formula  symmetry  theory  shear sound velocity [km/s]
La12Y  I4/mmm  ML-r²SCAN  1.58
YF4  I4/m  ML-r²SCAN  2.83
BaO4Se  I4_1/a  ML-r²SCAN  2.17
K2S3  I4_1md  ML-r²SCAN+rVV10  2.38
BaNiPmSn2  P4/nmm  ML-r²SCAN  1.99
GeIn4Y3  I4/mcm  ML-r²SCAN  2.20
Au8In3MgY4  Pm  ML-r²SCAN  1.60
CuIn4PtY2  Amm2  ML-r²SCAN  2.34
CdIn3Mn3N2Zn  Pm-3m  ML-r²SCAN  2.64
chalcopyrite AgGaTe2  -  ML-r²SCAN+rVV10  1.71
CoFeGeRh  I-4m2  ML-r²SCAN  2.74
V2FeInN  P3  ML-r²SCAN  3.36